# Learned estimates of DFT results for possibly hypothetical materials (not simulated directly)

## dimolybdenum boride (Mo2B) (I4/mcm)
ML-r²SCAN results
magnetic moment: 0.000 μB/atom

## KAgSnS3 (P21/m)
ML-r²SCAN results
cohesive energy (E_coh): 3.35 eV per atom

## Co12MoPt3Rh4 (P3m1)
ML-r²SCAN results
interband contribution to ε_2 at 0.75 eV: 78

## La2Sm3YO9 (P2_1)
ML-r²SCAN results
E: 149 GPa

## melt-quenched amorphous (Ta2O5)0.219(GeO2)0.37(Nb2O5)0.151(SiO2)0.26
ML-r2SCAN with HSE06's shift results
remark: a learned potential made the glass; this method failed a lab check
refractive index (633 nm): 1.861

## Y56MgSn2Mo21 (C2/m)
ML-r²SCAN results
resistivity scaling figure of merit ρλ for the best axis: 33.7 ×10⁻¹⁶ Ω m²

## Ca2Al2O5 (Pnma)
ML-HSE results
estimated E_gap with SO coupling: 5.36 eV

## NaTl3Be2F8 (P-3m1)
ML-r2SCAN+rVV10 shifted to the HSE06 gap results
direct absorption coefficient at 589 nm: 0.0 per μm

## Ba2Mg5Ni6 (C2/m)
ML-r²SCAN results
R at λ = 450 nm: 53.1 %

## Hf3Fe4Pt2 (P4/mmm)
ML-r²SCAN results
lowest principal unscreened plasma frequency: 2.74 eV

## Y2CoTiO6 (P2_1/c)
ML-r2SCAN+U shifted to the HSE06 gap results
direct absorption onset at α = 10 μm⁻¹: 4.48 eV

## K3Y2PuS6 (C2/m)
ML-r2SCAN+rVV10 results
formation enthalpy with spin-orbit coupling: -2.13 eV per atom